Q: What does ML-r2SCAN+U give for triclinic Na5Gd2V2Ni8C2O26 [P1]?
A: The estimated band gap is 0.36 eV.

Q: What does ML-r2SCAN give for LaScV2O8 [I-4m2]?
A: The estimated band gap is 3.06 eV.